Values estimated by a neural network (not first-principles results):

crystal & space group & method & Fermi velocity vF (rms) [×10⁵ m/s] \\
\hline
tetragonal intermetallic Ti4Mn3Cu & P4/mmm & ML-DFT-r2SCAN & 3.21 \\
Fe2CoOs & Cmcm & ML-DFT-r2SCAN & 2.81 \\
SrNi2SbN & Cmcm & ML-DFT-r2SCAN & 2.86 \\
SrCr4Se8 & R-3m & ML-r2SCAN+rVV10 & 2.01 \\
tetragonal intermetallic Zr5IrZn4 & P4/mmm & ML-DFT-r2SCAN & 3.55 \\
monoclinic intermetallic Ca3Cu2Pd4 & C2/m & ML-DFT-r2SCAN & 6.18 \\
hexagonal intermetallic Y3Hf21Mn8Cd16 & P-6m2 & ML-DFT-r2SCAN & 2.30 \\
monoclinic intermetallic Ni8Cu3 & C2/m & ML-DFT-r2SCAN & 3.70 \\
triclinic yttrium silver titanium silicide (YAgTiSi2) & P-1 & ML-DFT-r2SCAN & 2.35 \\
Ag8OF6 & R-3 & ML-DFT-r2SCAN & 1.35 \\
rhombohedral intermetallic BaY3Al3Au9 & R-3m & ML-DFT-r2SCAN & 4.40 \\
orthorhombic lanthanum nickel silicide (LaNi4Si2) & Cmmm & ML-DFT-r2SCAN & 3.52 \\